Rough figures, taken from calculations and perturbed at random.

Within the approximate HSE06 approximation, the complex binding energy (positive = bound) for (C<sub>B</sub>–S<sub>N</sub>)<sup>+1</sup> formed from C<sub>B</sub><sup>0</sup> + S<sub>N</sub><sup>+1</sup> for C on B's site next to S on N's site in BN (F-43m) (remark: C_B–S_N can rearrange into a lower defect) takes the value about 0.94 eV.
Within approximate r2SCAN, the highest transition state energy for dopant hopping for the Ga–vacancy pair moving on the Zr sublattice in monoclinic ZrO<sub>2</sub> (5- charge state) (remark: The guest and the vacancy have formal charges of one sign, so they may repel, and be kept together only by the definition) comes to 0.61 eV.
For the (0/-1) charge transition level below the CBM of a complex of Ge at a substitutional site and a single vacancy (Ge<sub>C</sub>–V<sub>C</sub>) in cubic diamond (C), approximate HSE06 yields about 3.85 eV.
For a complex of B substituting for Si and O substituting for C (B<sub>Si</sub>–O<sub>C</sub>) in 4H-SiC, the complex binding energy (positive = bound) for neutral pair from neutral constituents expected from approximate HSE06 is about 3.56 eV.
The approximate r2SCAN+rVV10 with HSE06 band edges result for the valence band discontinuity ΔE<sub>v</sub> (positive if higher in SnS) of HfNBr on SnS (remark: this method failed a lab check: barrier for holes) is 2.0 eV.
For reference, the approximate HSE06 acceptor ionization energy (0/-1) for a complex of a vacancy on the Se sublattice and a H interstitial (V<sub>Se</sub>–H<sub>i</sub>) in 2H-WSe<sub>2</sub> (#194) is 1.1 eV.
Applied to substitutional Se on Si site 8 (8 Ti and 1 Si neighbors) in the film of the amorphous Ti<sub>0.50</sub>Si<sub>0.50</sub>/Si contact (sample 7), approximate r2SCAN (VASP, relaxed) gives the ΔE<sub>seg</sub> (bulk reference) as about -1.91 eV.
Within approximate r2SCAN, the (-4/-6) charge transition level above the VBM for a complex of C substituting for Al and C substituting for Al (C<sub>Al</sub>–C<sub>Al</sub>) in sapphire (Al<sub>2</sub>O<sub>3</sub>) (remark: C_Al–C_Al(-4) may not be converged; C_Al–C_Al(-6) may not be converged) comes to 6.0 eV.
Turning to a Σ3(111) grain boundary in Cu, second form, with C for its roomy atom and its tight atom taken out, in a 5-fold cell, the approximate r2SCAN segregation energy per defect amounts to about 0.04 eV.
Modelling substitutional B on Si site 10 (6 Ti and 1 Si neighbors) in the film of the amorphous Ti<sub>0.50</sub>Si<sub>0.50</sub>/Si contact (sample 17) with approximate r2SCAN (VASP, relaxed), one finds that the ΔE<sub>seg</sub> (bulk reference) is -0.44 eV.
Note that the approximate r2SCAN unrelaxed W<sub>ad</sub> for crystalline Zr3TiN4 on amorphous ZrO2 (remark: a learned potential made the glass) is 1.9 J/m^2.
